Surrogate-model predictions

| Formula | Space group | Case | Theory | Result |
|---|---|---|---|---|
| monoclinic ZrO2 | - | Hf interstitial, q = 0 | ML-estimated HSE06 | rate-limiting migration barrier 2.5 eV |
| SnO2 | P42/mnm | Mn migration by the interstitial mechanism, rutile, charge +4 | ML-predicted HSE06 | migration barrier 1.02 eV |
| zinc-blende BAs | - | Ni on B moving with a neighbouring V_B with charge 0 | ML-HSE06 | migration enthalpy 3.57 eV |
| TiN | - | N-site Co with an adjacent N vacancy, rock-salt | surrogate r2SCAN | migration barrier 3.54 eV |
| Sc2O3 | Ia-3 | Mo migration by the interstitial mechanism, bixbyite, charge 0 | ML-predicted r2SCAN | long-range migration barrier 2.06 eV |
| ZnTe | - | interstitial La atoms in the +3 charge state, zinc-blende | ML-r2SCAN | migration barrier 1.26 eV |
| bixbyite In2O3 | - | Ge_i, q = +2 | estimated r2SCAN | migration barrier 1.39 eV |
| Ga2O3 | C2/m | As hopping via vacancies, β-phase, on Ga's site, paired with a vacancy of Ga, charge -1 | ML-r2SCAN | diffusion barrier 3.23 eV |
| fluorite-type NiSi2 | - | interstitially diffusing F | estimated r2SCAN | activation energy for migration 0.71 eV |
| hafnon, HfSiO4 | - | +2 state of Se on the O site paired with a O vacancy | ML-r2SCAN | hopping barrier for long-range diffusion 2.95 eV |
| ZnS | F-43m | migration of interstitial Li, zinc-blende, charge +1 | ML-predicted r2SCAN | activation energy for migration 0.57 eV |
| α-quartz SiO2 | - | vacancy-mediated S_O (V_O partner) with charge -2 | ML-predicted r2SCAN | migration barrier 4.94 eV |